Surrogate-model predictions

1. Be (0001)/BaF₂ (110): ML-estimated r²SCAN+rVV10 (remark: this method failed a lab check: a work of adhesion's change between two substrates) ideal work of separation 0.28 J/m2
2. Pm-3m LiTl(100) on Pnma BiF3(010): ML-estimated r²SCAN+rVV10 (remark: this method failed a lab check: work of separation) ideal work of separation 1.25 J/m2
3. tetragonal HfO₂ (100) covered by cubic TmAu (110): ML-estimated r²SCAN+rVV10 (remark: this method failed a lab check: work of separation) ideal work of separation 2.39 J/m2
4. In(101) on PtCoO2(11−20) (delafossite structure): ML-estimated r²SCAN+rVV10 (remark: this method has passed no lab check, and failed one on pairs that react) ideal work of separation 2.06 J/m2
5. PbFCl-type LaSF (001) covered by tetragonal PbTiO₃ (100): ML-estimated r²SCAN+rVV10 ideal work of separation 1.14 J/m2
6. tetragonal CuInSe₂ (110) covered by hexagonal NiAs (10-10): ML-estimated r²SCAN+rVV10 (remark: this method failed a lab check: work of separation) ideal work of separation 0.59 J/m2
7. Fd-3m LiZn(111) on Im-3m Cr(111): ML-estimated r²SCAN+rVV10 ideal work of separation 2.96 J/m2
8. rhombohedral MgB₉N (0001) covered by orthorhombic CaAg (010): ML-estimated r²SCAN+rVV10 (remark: this method failed a lab check: work of separation) ideal work of separation 1.56 J/m2
9. monoclinic AlNbO₄ (001) covered by orthorhombic PtSi (100): ML-estimated r²SCAN+rVV10 (remark: this method failed a lab check: work of separation) ideal work of separation 1.09 J/m2
10. I4/mmm Cs2HgO2(110) on Fm-3m SrSe(100): ML-estimated r²SCAN+rVV10 ideal work of separation 0.53 J/m2
11. tetragonal CuAu (110) covered by β-WP₂ (010): ML-estimated r²SCAN+rVV10 ideal work of separation 1.97 J/m2
12. rhombohedral KNdS₂ (10-14) covered by α-Pa (110): ML-estimated r²SCAN+rVV10 (remark: this method failed a lab check: work of separation) ideal work of separation 1.68 J/m2